- Ag2(PF6)F2 [P-3m1]: ML-r2SCAN unscreened plasma frequency 1.98 eV
- GaSb–CdSe heterointerface, strained to In0.4375Al0.5625As (001): ML-HSE06 + spin-orbit coupling (remark: this method failed a lab check) conduction band lineup (CdSe measured from GaSb) -0.91 eV